Output of a DFT surrogate for materials that may not exist (not simulated directly).

SiC0.587 glass (ρ = 2.944 g/cm³) by ML-r²SCAN+rVV10 (remark: a learned potential made the glass) -> Young's modulus 248 GPa
amorphous Si62Zr25Al13 oxide by ML-r²SCAN+rVV10 (remark: a learned potential made the glass) -> Young's modulus 76 GPa
amorphous Zn56Nb24Al20 oxide by ML-r²SCAN+rVV10 (remark: a learned potential made the glass) -> Young's modulus 95 GPa
B0.808N0.192:H glass (27 at.% H, ρ = 2.525 g/cm³) by ML-r²SCAN+rVV10 (remark: a learned potential made the glass) -> Young's modulus 391 GPa
IGZO glass (Ga:In:Zn = 38:33:29) by ML-r²SCAN+rVV10 (remark: a learned potential made the glass) -> Young's modulus 104 GPa
amorphous N83Ta17 oxide by ML-r²SCAN+rVV10 (remark: a learned potential made the glass) -> Young's modulus 45 GPa
amorphous Y34Si34Al24B8 oxide by ML-r²SCAN+rVV10 (remark: a learned potential made the glass) -> Young's modulus 95 GPa
B24.3Nb8Sr5.7O62 glass by ML-r²SCAN+rVV10 (remark: a learned potential made the glass) -> Young's modulus 50 GPa
amorphous Si7As2Te57S34 by ML-r²SCAN+rVV10 (remark: a learned potential made the glass) -> Young's modulus 17 GPa
Si20.8La9.3B5.7O64.2 glass by ML-r²SCAN+rVV10 (remark: a learned potential made the glass) -> Young's modulus 62 GPa
glassy cobalt-hafnium-silicon-boron (68 at.% Co, 12 at.% Hf, 9 at.% Si and 11 at.% B) by ML-DFT-r2SCAN (remark: a learned potential made the glass; the modulus is about 15% above a fully relaxed glass's) -> Young's modulus 164 GPa
Hf13.6Ta9.3Al7.6Si2.6O66.9 glass by ML-r²SCAN+rVV10 (remark: a learned potential made the glass) -> Young's modulus 122 GPa
Si18.8B12.3Al5.1O63.8 glass by ML-r²SCAN+rVV10 (remark: a learned potential made the glass) -> Young's modulus 53 GPa
Ga-doped ZnO glass (10 cation % Ga) by ML-r²SCAN+rVV10 (remark: a learned potential made the glass) -> Young's modulus 88 GPa
amorphous Mo53Sr47 oxide by ML-r²SCAN+rVV10 (remark: a learned potential made the glass) -> Young's modulus 45 GPa
arsenic-tellurium-sulfur glass (13 at.% As, 42 at.% Te and 45 at.% S) by ML-r²SCAN+rVV10 (remark: a learned potential made the glass) -> Young's modulus 17 GPa